Surrogate-model predictions

baddeleyite-type HfO2, C_Hf-Li_i pair
functional: estimated HSE06
remark: shallow levels aren't counted
transition level above valence band (+4/+3): 0.07 eV